| crystal | space group | case | theory | remark | result |
|---|---|---|---|---|---|
| KTaO3/SrSnO3 on CaHfO3(001) | - | - | an ML model of a dielectric-dependent hybrid + spin-orbit coupling | this method failed a lab check | electron barrier from KTaO3 into SrSnO3 0.2 eV |
| amorphous Sb56P28La16 oxide | - | - | ML-r2SCAN with HSE06's shift | a learned potential made the glass; this method failed a lab check | predicted Tauc gap 3.9 eV |
| MgAs2O6 | C2/m | at 300 K | ML-r2SCAN+rVV10 | - | isotope-pure lattice thermal conductivity (LTC) 20 W m⁻¹ K⁻¹ |
| In2O3(110)/KTaO3(110) interface | - | - | ML-r2SCAN+rVV10 with HSE06 band edges | - | hole barrier from In2O3 into KTaO3 -0.4 eV |